crystal & symmetry & method & worst-axis resistivity scaling figure of merit ρ$_{0}$ × λ [×10⁻¹⁶ Ω m²] \\
\hline
tetragonal Mo$_{14}$Zn$_{2}$Nb$_{2}$TaHf & P4mm, #99 & ML-DFT (r2SCAN) & 21.2 \\
tetragonal Pt$_{2}$Pd$_{3}$Ni$_{9}$Ga$_{2}$La & I$\bar{4}$m2, #119 & ML-DFT (r2SCAN) & 23.0 \\
hexagonal Ru$_{3}$HfB$_{2}$ & P6/mmm, #191 & ML-DFT (r2SCAN) & 13.1 \\
monoclinic LiSn$_{2}$La$_{6}$Se$_{3}$ & C2/m, #12 & ML-r2SCAN+rVV10 & 47.1 \\